Neural-network predictions for materials that may not exist:

ML-r2SCAN run on Cd2SO7Te in P21 finished: maximum thickness-shear electromechanical coupling coefficient k² = 8.9 %
ML-r2SCAN+rVV10 run on MgCaSeS in R3m finished: estimated slope of Eg versus the natural logarithm of volume = 1.95 eV
ML-r2SCAN+U shifted to the HSE06 gap run on WCu3O5 in Pm finished: Δn (long-wavelength limit) = 0.39
ML-r2SCAN+rVV10 run on AgRb2Cl3 in Pnma finished: splitting of the top two valence bands = 0.001 eV